README: all listed values are machine-learned estimates of what the stated method would give and should not be cited as calculations or measurements. Some random noise has been added.

Checked the surrogate hybrid DFT (HSE06) binding energy Eb for neutral defects (energy cost of separating the pair) for an interstitial Ta atom adjacent to Ge-site Sb in zinc-blende Si0.5Ge0.5 (an ordered alloy) and got 0.4 eV.
Result for the selenium-selenium pair (SeO–SeO) in MgO, surrogate hybrid DFT (HSE06) level, E_bind for neutral defects (isolated defects minus complex): about 0.0 eV.
The surrogate hybrid DFT (HSE06) data give the binding energy (neutral defects, positive = bound) for a complex of a Cr interstitial and a N-site vacancy in AlN (aluminum nitride) as 2.9 eV.
For a system consisting of interstitial Zr at the SiGe<sub>3</sub> (001) face beneath a layer of Ta<sub>0.8</sub>Zr<sub>0.2</sub>O<sub>2.4</sub> (remark: an idealized interface; a learned potential made the glass), the surrogate DFT (r2SCAN) best-site segregation energy is -3.2 eV.
The surrogate DFT (r2SCAN) prediction for the interfacial segregation energy of the Mg/Si (111) heterointerface hosting Bi occupying one Si site (remark: an idealized interface) is -1.0 eV.
System: a defect pair of Si on the As site and P on the As site in CuAu-I ordered In0.5Ga0.5As (an ordered alloy); functional: surrogate hybrid DFT (HSE06); binding energy (positive if they attract) (between neutral defects): 0.4 eV.
Result for 1L MoTe<sub>2</sub> with F substituting for Mo sitting right next to an added Cl atom on top of the layer, surrogate hybrid DFT (HSE06) level, association energy (energy released on pairing, with all species neutral): 1.5 eV.
Question: For interstitial H where YSb meets Ge (100) (remark: an idealized interface), what is the dopant segregation energy (positive if the dopant prefers the semiconductor interior to every interface site) in surrogate DFT (r2SCAN)? Answer: about -1.3 eV.
Here the interface segregation energy (lowest-energy interface site minus semiconductor bulk site) for Te substituting for Si located at the Si (100)/BaSi boundary (remark: an idealized interface) is given by surrogate DFT (r2SCAN) as -3.5 eV.
In the case of the As-Co pair (As_O–Co_Sc) in C-type scandium oxide, the Eb (neutral defects, energy released on pairing) from surrogate hybrid DFT (HSE06) is 1.6 eV.
Checked the surrogate DFT (r2SCAN) segregation energy for a substitutional Zn atom in the interfacial region of NbB/Si (100) (remark: an idealized interface) and got -2.12 eV.
The surrogate r²SCAN+rVV10 functional places the relaxed interfacial work of separation for Pb (111) on MgO (110) with 1/4 ML of Cl where the two meet (remark: this method failed a lab check: a work of adhesion's change between two substrates) at about 1.26 J/m2.
We consider Na on Be's site next to interstitial O in wurtzite BeO (P63mc), for which the surrogate hybrid DFT (HSE06) binding energy (isolated defects minus complex) for neutral pair from neutral constituents is 1.0 eV.
When the S_Si substitutional defect at the boundary between SiGe (110) and a film of W (remark: an idealized interface) is treated with surrogate DFT (r2SCAN), the bulk-to-interface transfer energy (dopant energy at the best interface site minus that in the semiconductor) is -2.3 eV.
For the dopant segregation energy (best interface site relative to the semiconductor interior, negative if the interface is preferred) of a single Ni interstitial at the interface that Ge (111) forms with Rh<sub>2</sub>Ge (remark: an idealized interface), surrogate DFT (r2SCAN) yields about -1.9 eV.
Next is the Na interstitial at an interface site in the Dy<sub>0.6</sub>Hf<sub>0.4</sub>O<sub>1.7</sub>/SiGe<sub>3</sub> (001) stack (remark: an idealized interface; a learned potential made the glass), where surrogate DFT (r2SCAN) puts the segregation energy per dopant atom at about -3.5 eV.
